Machine-learning estimates, not calculations

compound	space group	system	theory	remark	result
polar orthorhombic HfO₂	Pca2₁	W(Hf)–Oᵢ center	ML-predicted DFT-HSE06	shallow levels aren't counted	transition level above valence band (0/-1) 3.44 eV
wurtzite AlN	-	Sc(Al)–Cᵢ center	ML-predicted DFT-HSE06	-	binding energy (positive if they attract) (Sc_Al(0) + C_i(-1) → Sc_Al–C_i(-1)) 0.78 eV
beta-Ga₂O₃	-	C(O)–Sc(Ga) center	ML-estimated DFT-HSE06	shallow levels aren't counted	transition level above valence band (+1/0) 2.52 eV